compound, space group, theory, ΔHf [eV atom⁻¹]
HgLu2S4, Pc, ML-r2SCAN+rVV10, -1.71